# Machine-learning estimates for materials that may not exist

Task: estimate the ML-DFT-r2SCAN result for Ba4In2PtRhSb2 in C2/m.
Answer: width of hyperbolic range 0.113 eV

Q: What does ML-DFT-r2SCAN give for Fe2HfMo3RuV4 in Cm?
A: The width of hyperbolic range is 0.000 eV.

Q: What does ML-DFT-r2SCAN give for Au6BiSb2 in C2/m?
A: The width of hyperbolic range is 0.000 eV.

Q: What does ML-r2SCAN+rVV10 give for BiS4Sc5 in C2/m?
A: The width of hyperbolic range is 0.001 eV.

Q: What does ML-DFT-r2SCAN give for Sr3Ga2GeSi in Imm2?
A: The width of hyperbolic range is 0.456 eV.

Q: What does ML-DFT-r2SCAN give for Al2ErNi10 in P4/nmm?
A: The width of hyperbolic range is 0.000 eV.

Q: What does ML-DFT-r2SCAN give for Al15Ca9Ge8Zn8 in C2/m?
A: The width of hyperbolic range is 0.000 eV.

Q: What does ML-DFT-r2SCAN give for Mg2Pt2Rh3 in C2/m?
A: The width of hyperbolic range is 0.000 eV.

Task: estimate the ML-DFT-r2SCAN result for Nb3Mo4Hf in P4/mmm.
Answer: width of hyperbolic range 0.000 eV

Task: estimate the ML-DFT-r2SCAN result for La3Ni7Rh2 in R-3m.
Answer: width of hyperbolic range 0.000 eV

Task: estimate the ML-DFT-r2SCAN result for Pt9AuZn2 in P4/mmm.
Answer: width of hyperbolic range 0.000 eV

Q: What does ML-r2SCAN+rVV10 give for Au2Rb6Se in Immm?
A: The width of hyperbolic range is 0.026 eV.

Q: What does ML-DFT-r2SCAN give for Cd9InMg3Ni2Tb2 in Cmmm?
A: The width of hyperbolic range is 0.000 eV.

Q: What does ML-DFT-r2SCAN give for BaLa8Rh4 in I4/m?
A: The width of hyperbolic range is 0.000 eV.

Q: What does ML-DFT-r2SCAN give for Ba3Ga2Sn4 in C2/m?
A: The width of hyperbolic range is 0.000 eV.

Task: estimate the ML-DFT-r2SCAN result for Ca2In2Pd5Pt3Y6 in R3m.
Answer: width of hyperbolic range 0.000 eV